Machine-learning estimates, not calculations

compound & symmetry & case & functional & remark & (7+/5+) thermodynamic transition level above the valence band edge [eV] \\
\hline
HfO2 & Pca21 & F on O's site next to Se on O's site & surrogate DFT-HSE06 & shallow levels aren't counted & 0.43 \\